Crystal, Symmetry, Method, Vibrational Helmholtz energy A_vib at 50 K [meV/atom]
Hf5W3O19, I-4m2, ML-r2SCAN meta-GGA, 70.5
MgPdTeO6, P-31c, ML-r2SCAN meta-GGA, 77.1
NiZn4O5, P3m1, ML-r2SCAN meta-GGA, 59.5
Ra2CuAsO, Cmmm, ML-r2SCAN meta-GGA, 23.1
PdTa2O7F, Cmmm, ML-r2SCAN meta-GGA, 68.7
Ca2Y3Sb3PtRh4, P6/mmm, ML-r2SCAN meta-GGA, 23.5
Cs2RhF4, P21/c, ML-r2SCAN meta-GGA, 33.9
RbIO2F2, Pca21, ML-r2SCAN meta-GGA, 47.3